Machine-learning estimates, not calculations

Within ML-estimated r²SCAN+rVV10, cubic Nb3Sn(111)/hexagonal WN(0001) is found to have an interface separation energy of 5.2 J m⁻².